Neural-network predictions for possibly hypothetical materials (not simulated directly):

Compound  Space group  Method  Remark  Result
iridium monoboride  Pm3̄m  ML-r2SCAN meta-GGA  without LO-TO splitting  highest-frequency Γ mode without LO–TO splitting 364 cm^-1
GaH(211)  Fm3̄m  ML-DFT (PBEsol)  -  surface energy σ 0.25 J/m2